an ML model of a dielectric-dependent hybrid+SOC predicts that β-AlIn0.25Ga0.75O3/β-In0.25Ga1.75O3 on β-Al0.25Ga1.75O3(010) (remark: this method failed a lab check) has a valence band offset (β-AlIn0.25Ga0.75O3 relative to β-In0.25Ga1.75O3) of -0.05 eV.
ML-HSE gives the lanthanum magnesium hydride LaMgH (space group Cmcm) a predicted Eg of 0.00 eV.
ML-r²SCAN gives the (011) surface of Y-Ta-Zn-Cu compound Y2Ta2Zn5Cu2 (space group Cm) a work function φ of 3.72 eV.
ML-r²SCAN predicts that the (100) surface of yttrium scandium cobalt nitride Y3ScCo2N5 (space group Pm-3m) has a r²SCAN adsorption energy of NH3 of -0.97 eV.